The (1 1 1) facet of SnAg6Gd in Fm-3m was studied in ML-RPBE, where its adsorption energy of H by RPBE equals -0.03 eV.
The (1 1 0) facet of AlZnFe2 in Fm-3m was studied in ML-r2SCAN, where its adsorption energy of S by r2SCAN equals -2.18 eV.
The (10-12) surface of Ca2InGa6 in P-3m1 was studied in ML-r2SCAN, where its adsorption energy of O by r2SCAN equals -1.13 eV.
Within an ML model of the study of adsorption in HSE06+D4 (starting from r2SCAN's structures), the (331) surface of W31Mo in Fm-3m is found to have an adsorption energy of H by HSE06+D4 of -1.05 eV.
Within an ML model of the study of adsorption in HSE06+D4 (starting from r2SCAN's structures), the (1 1 2) facet of Ta2TiC in P4/nmm is found to have an adsorption energy of H by HSE06+D4 of -1.48 eV.
Within ML-RPBE, the (01-12) facet of Pd7Co6 in R-3m is found to have an adsorption energy of O by RPBE of 0.43 eV.
The (2 0 1) facet of MoNbC2 in Cmmm was studied in ML-r2SCAN, where its adsorption energy of NH3 by r2SCAN equals -0.90 eV.
Within an ML model of the study of adsorption in HSE06+D4 (starting from r2SCAN's structures), the (1 1 0) facet of AlZn2TlS4 in Pmn21 is found to have an adsorption energy of H by HSE06+D4 of 1.35 eV.
The (131) surface of TaFeSi3 in Cmcm was studied in ML-RPBE, where its adsorption energy of OH by RPBE equals -0.92 eV.
The (3 1 1) facet of Rh5VSc2B2 in P4/mbm was studied in ML-RPBE, where its adsorption energy of OH by RPBE equals -1.52 eV.
The (1 0 2) facet of Ge3Si in I-42d was studied in ML-r2SCAN, where its adsorption energy of O by r2SCAN equals -0.56 eV.
The (2 1 3) facet of Ga3Sc2Sr2Ge in I4cm was studied in ML-RPBE, where its adsorption energy of H by RPBE equals -0.68 eV.
Within an ML model of the study of adsorption in HSE06 (starting from r2SCAN's structures), the (100) surface of Sr2W3O8 in Cmcm is found to have an adsorption energy of OH by HSE06 of -0.64 eV.
The (11-21) facet of Hg3Rh2Ti3 in P-62m was studied in ML-r2SCAN, where its adsorption energy of CO by r2SCAN equals -2.06 eV.
Within an ML model of the study of adsorption in HSE06+D4 (starting from r2SCAN's structures), the (1 1 2) facet of Al4In8Sr in I4/mmm is found to have an adsorption energy of F by HSE06+D4 of -1.52 eV.
The (0 0 1) facet of Mo5Zn2Hf10N20 in P42/nnm was studied in ML-RPBE, where its adsorption energy of O by RPBE equals 0.44 eV.
Within an ML model of the study of adsorption in HSE06+D4 (starting from r2SCAN's structures), the (1 0 0) facet of SnRu in P213 is found to have an adsorption energy of H by HSE06+D4 of -0.48 eV.
The (1 1 0) facet of SnAu2Mg in Fm-3m was studied in ML-RPBE, where its adsorption energy of OH by RPBE equals -0.26 eV.
The (0 1 0) facet of Hf5Ge2In2 in Pnma was studied in an ML model of the study of adsorption in HSE06 (starting from r2SCAN's structures), where its adsorption energy of NH3 by HSE06 equals -1.28 eV.
The (0 3 1) facet of Al5Fe6Nb in Immm was studied in ML-RPBE, where its adsorption energy of H by RPBE equals -0.57 eV.
The (0 0 1) facet of Sn3Ni4Si in P21/m was studied in an ML model of the study of adsorption in HSE06 (starting from r2SCAN's structures), where its adsorption energy of O by HSE06 equals 1.26 eV.
Within ML-r2SCAN, the (1 1 2) facet of YPS4 (yttrium thiophosphate) in I41/acd is found to have an adsorption energy of O by r2SCAN of 1.19 eV.
The (1 0 0) facet of Au4Ir8Cd6Ca2Sr in I4/mmm was studied in ML-RPBE, where its adsorption energy of H by RPBE equals -0.45 eV.
Within an ML model of the study of adsorption in HSE06 (starting from r2SCAN's structures), the (2 0 -1) facet of Ga4GeO8 in C2/m is found to have an adsorption energy of OH by HSE06 of 1.85 eV.